Output of a DFT surrogate (not calculations).

Zr4Sc12Mn2Sn9N9 (P1) / ML-DFT-r2SCAN / G-modulus: 67 GPa
monoclinic AuGa2In16Zn3Sc (P21/m) / ML-DFT-r2SCAN / plasma frequency: 4.85 eV